Ir1 S1 Sn1 in P2₁/c was studied in ML-DFT-r2SCAN (remark: without LO-TO splitting), where its highest optical phonon frequency at Γ equals 386 cm^-1.
the ordered Eu₅Mg₁.₅Zn₀.₅Pt₂(21-30) surface in P-6 was studied in ML-DFT-r2SCAN, where its E_surf equals 0.7 J/m2.